strontium fluoride (111) (Fm-3m) was studied in ML-r²SCAN+rVV10, where its VBM depth below vacuum equals 8.19 eV.
Within ML-DFT (r2SCAN), a single titanium impurity atom in manganese (P6_3/mmc) is found to have a solution enthalpy referenced to the pure solute element of -0.30 eV.
Within ML-DFT (r2SCAN), the Au_Cu + Cu_Au antisite pair in CuAu2F8 (P2_1/c) (charge: 0) is found to have a formation energy of a pair of neighbouring anti-site defects of 1.55 eV.
W4B (Pmmm) was studied in ML-DFT (PBEsol), where its E_f equals -0.09 eV per atom.